Estimates for ideal, clean interfaces

Within surrogate r2SCAN+rVV10, rhombohedral NaRhO2(0001) covered by trigonal CaO2H2(0001) is found to have an ideal work of separation of 0.8 J/m^2.

Within surrogate r2SCAN+rVV10, Im-3m Cr(100) on P2/c Lu2WO6(001) (remark: this method failed a lab check: work of separation) is found to have an ideal work of separation of 2.28 J/m^2.